Fe-B-Ti metallic glass (12 at.% B and 7 at.% Ti, balance Fe) was studied in ML-DFT (r2SCAN) (remark: a learned potential made the glass), where its density ρ equals 7.2 g/cm3.
Within ML-hybrid DFT (HSE06), Mn replacing Ag in CaAgScS3 [P21/m, no. 11] (remark: further charges may be stable) is found to have a (+/0) donor level above the valence band of 1.1 eV.
A neutral Al vacancy defect in Al2Pu5N3 [R-3m, no. 166] (Al-rich limit) was studied in ML-DFT (r2SCAN), where its ΔE_f equals 2.0 eV.
Within an ML model of the study of adsorption in HSE06 (starting from r2SCAN's structures), the (102) face of Sc3Ti3AgH4Br3N6 [P-4m2, no. 115] is found to have an adsorption energy E_ads of H at the HSE06 level of -0.8 eV.